Values estimated by a neural network for known or invented materials (not first-principles results):

| Formula | Symmetry | System | Functional | Ionization potential [eV] |
|---|---|---|---|---|
| CoFe3Hf4GeO15 | No. 2 | (100) surface | ML-DFT (r2SCAN) | 4.44 |